Surrogate-model predictions:

We ran an ML model of the study of adsorption in HSE06+D4 (starting from r2SCAN+rVV10's structures) on the (111) face of cubic CuIr2 in Fm-3 and found that its E_ads of CO (HSE06+D4) is -2.34 eV.

When the (0001) face of rhombohedral GaTlSi in R-3m is calculated with an ML model of the study of adsorption in HSE06+D4 (starting from r2SCAN's structures), the E_ads of CO (HSE06+D4) is -0.09 eV.

We ran ML-RPBE on the (0001) surface of ScMn6Ge6 in P6/mmm and found that its E_ads of OH (RPBE) is -0.40 eV.

When the (10-10) face of hexagonal Sn4Mn7B3 in P63/m is calculated with an ML model of the study of adsorption in HSE06+D4 (starting from r2SCAN's structures), the ΔE_ads of H (HSE06-D4) is -0.63 eV.

We ran ML-RPBE on the (10-11) face of hexagonal Al12HgO19 in P63/mmc and found that its ΔE_H (RPBE) is -1.07 eV.

When the (011) face of orthorhombic ZrSc2N3 in Immm is calculated with ML-RPBE, the E_ads of OH (RPBE) is -1.76 eV.

When the (010) face of monoclinic SnFeHoSrO6 in Pc is calculated with ML-RPBE, the E_ads of OH (RPBE) is 0.18 eV.

We ran ML-r2SCAN meta-GGA on the (111) face of orthorhombic PdCa3N in Pnma and found that its E_ads(H) from r2SCAN is -0.93 eV.